Surrogate-model predictions

At the ML-estimated r²SCAN+rVV10 level, cubic LaSn$_3$(110) with a hexagonal Tm(10-11) overlayer shows an ideal work of separation of 2.53 J m⁻².

According to ML-estimated r²SCAN+rVV10, orthorhombic PdP$_2$O$_6$(210) with a tetragonal FeNi(101) overlayer (remark: this method failed a lab check: work of separation) has an ideal work of separation of 1.8 J m⁻².

At the ML-estimated r²SCAN+rVV10 level, trigonal AgScSe$_2$(10-10) with a rhombohedral CuRhO$_2$(10-14) overlayer shows an ideal work of separation of 2.45 J m⁻².

According to ML-estimated r²SCAN+rVV10, β′-TaRu(110) with a tetragonal HfSiS(001) overlayer has an ideal work of separation of 1.91 J m⁻².

At the ML-estimated r²SCAN+rVV10 level, orthorhombic Cu$_2$SnTe$_3$(010) with a tetragonal Ni$_3$P(110) overlayer shows an ideal work of separation of 1.28 J m⁻².

At the ML-estimated r²SCAN+rVV10 level, P63/mmc Ti(10-10) on R-3m KPrS2(10-14) (remark: this method failed a lab check: work of separation) shows an ideal work of separation of 1.54 J m⁻².

According to ML-estimated r²SCAN+rVV10, Sr(001) on Li2CO3(001) (zabuyelite structure) (remark: this method failed a lab check: a work of adhesion's change between two substrates) has an ideal work of separation of 0.58 J m⁻².

According to ML-estimated r²SCAN+rVV10, β-NaN$_3$(11-20) with a hexagonal ZrNi$_3$(10-10) overlayer (remark: this method failed a lab check: work of separation) has an ideal work of separation of 0.87 J m⁻².